Q: What does ML-r²SCAN+rVV10 give for Sn2Cr5Sb (space group P-43m)?
A: The incompressibility is 72 GPa.

Task: estimate the ML-DFT (r2SCAN) result for amorphous SiO2/HfO2 with an oxide layer of 50% B and 50% Sc (remark: a learned potential made the glass; this method failed a lab check; the HfO2 is largely crystalline).
Answer: ΔVt -0.173 V

Q: What does ML-DFT (r2SCAN) give for KBiSe2 (space group Pmmm) (at 300 K)?
A: The κL (isotopically pure) is 1.44 W/mK.

Task: estimate the ML-DFT (r2SCAN) result for Ca and Nb on each other's sites in CaNb2O6 (space group P-31m) (charge: 0).
Answer: energy cost of swapping two nearby atoms 3.32 eV